Values estimated by a neural network.

When the La-Mg-Al compound LaMg2Al9 (P6_3/mmc) is calculated with ML-r2SCAN meta-GGA, the G is 26.7 GPa.
When cerium hafnium neptunium nitride (Ce7HfNp8N28) (R3) is calculated with ML-r2SCAN meta-GGA, the G is 79 GPa.
When CaRh2GeP (I4mm) is calculated with ML-r2SCAN meta-GGA, the G is 71 GPa.
When Sr5MgSc4 (P4/mmm) is calculated with ML-r2SCAN meta-GGA, the G is 14.1 GPa.